## ordered Cs0.5Rb0.5InTe2(112) surface (space group P4/nbm), from the bulk band edges
ML-hybrid DFT (HSE06) results
IP: 5.09 eV

## RaCaSn2F12(115) surface (space group Fmm2), from the bulk band edges
ML-hybrid DFT (HSE06) results
IP: 11.24 eV